Surrogate-model predictions

1. SiC in P63mc, La migration by the vacancy mechanism, 4H, on Si's site, paired with a vacancy of Si, charge 0: ML-r2SCAN rate-limiting migration barrier 4.84 eV
2. Si2N2O in Cmc21, vacancy-mediated S diffusion, orthorhombic, on N's site, paired with a vacancy of N, charge 0: ML-estimated HSE06 migration barrier 4.96 eV